Properties predicted by machine learning for real and hypothetical materials:

Compound & Space group & System & Method & Remark & Result \\
\hline
amorphous La92Y8 oxide & - & - & ML-r2SCAN+rVV10 & a learned potential made the glass & Young modulus 77 GPa \\
junction between Al$_{0.0625}$Ga$_{0.9375}$As and Al$_{0.625}$Ga$_{0.375}$As$_{0.6875}$P$_{0.3125}$ grown on GaAs(001) & - & - & ML-HSE06 with spin–orbit coupling & this method failed a lab check & valence band discontinuity ΔE$_v$ (positive if higher in Al$_{0.0625}$Ga$_{0.9375}$As) 0.43 eV \\
amorphous Si87Fe13 oxynitride with 64% N & - & - & ML-r2SCAN with HSE06's shift & a learned potential made the glass; this method failed a lab check & predicted Tauc gap 3.99 eV \\
tetragonal Hf$_2$ON$_2$ & I4/mmm, #139 & iridium interstitial defect, in the growth that favours it most & ML-r2SCAN with HSE06 band edges & further charges may be stable & energy of defect formation with the Fermi level at the gap centre 4.53 eV \\
monoclinic Ca$_4$SiI$_4$ & C2/m, #12 & - & ML-r2SCAN+rVV10 & - & m$_h$ 0.94 m₀ \\
monoclinic calcium yttrium sulfide (Ca$_2$Y$_3$S$_6$) & C2/m, #12 & (401) facet & ML-r2SCAN & - & surface energy 0.61 J/m2 \\
interface between largely disordered IrSr and amorphous ZrO$_2$ & - & - & ML-r2SCAN & a learned potential made the glass; this method failed a lab check & effective work function 3.54 eV \\
triclinic AsSe$_2$ & P-1, #2 & - & ML-r2SCAN and r2SCAN+rVV10 & - & optical permittivity ε$_{opt}$ 9.9 \\
tetragonal Cs$_2$TeI$_2$Br$_4$ & I4/m, #87 & - & ML-r2SCAN+rVV10 & - & m$_h$ 1.25 m₀ \\
orthorhombic ScAlN$_2$ (010) [wurtzite (10-10)]/cubic ThO$_2$ (110) heterointerface & - & - & ML-r2SCAN+rVV10 with HSE06 band edges & - & valence band discontinuity ΔE$_v$ (positive if higher in ScAlN$_2$) 2.15 eV \\
cubic platinum gallium germanide (PtGaGe) & F-43m, #216 & - & ML-HSE06 & - & predicted bandgap energy 0.00 eV \\
a-Si$_{16.7}$Al$_{15.2}$Zn$_{6.1}$O$_{62.1}$ & - & - & ML-r2SCAN+rVV10 & a learned potential made the glass & Young modulus 90 GPa \\
orthorhombic Ba-Sr-Pt-Sn compound BaSrPt$_2$Sn$_4$ & Amm2, #38 & (110) facet & ML-r2SCAN & - & work function Φ 3.10 eV \\
interface between MoTi and amorphous SiO$_2$ & - & - & ML-r2SCAN & a learned potential made the glass; this method failed a lab check & effective work function 3.88 eV \\
interface between crystalline Ti$_3$TaC$_4$ and amorphous Al$_2$O$_3$ & - & - & ML-r2SCAN & a learned potential made the glass & work of separation W$_{sep}$ without relaxation 1.11 J/m2 \\
LaInO$_3$ (001) (orthorhombic perovskite type)–Ru (0001) interface & - & - & ML-r2SCAN+rVV10 with HSE06 band edges & - & Schottky barrier Φ$_n$ 1.49 eV \\
orthorhombic cadmium platinum oxide (Cd$_2$Pt$_3$O$_8$) & Ccc2, #37 & - & ML-HSE06 & - & predicted bandgap energy 2.56 eV \\
monolayer WSe2 on ZrSiTe & - & - & ML-r2SCAN+rVV10 with HSE06 band edges & this method failed a lab check & Schottky barrier Φ$_n$ 1.43 eV \\
Ti & P63/mmc & dilute Zr solute & ML-r2SCAN & - & solution energy E$_{sol}$ (elemental solute reference) 0.32 eV \\
amorphous Si56Au44 oxide & - & - & ML-r2SCAN & a learned potential made the glass & static relative permittivity ε$_r$ 6.99 \\
Fdd2 Y3Ge5(011) on F-43m InP(110) & - & - & ML-r2SCAN+rVV10 with HSE06 band edges & this method failed a lab check & Schottky barrier Φ$_n$ 0.37 eV \\
rhombohedral lead bismuth sulfide (Pb$_3$Bi$_2$S$_6$) & R-3m, #166 & - & ML-HSE06+D3 & - & predicted bandgap energy 0.97 eV \\
monoclinic manganese vanadium oxide (MnV$_4$O$_5$) & C2/m, #12 & - & ML-HSE06 & - & optical permittivity ε$_{opt}$ 5.70 \\
orthorhombic scandium gallium nitride (ScGaN$_2$) & Pmc2$_1$, #26 & nitrogen vacancy & ML-HSE06 & further charges may be stable & (0/−1) charge transition level above the VBM 3.01 eV \\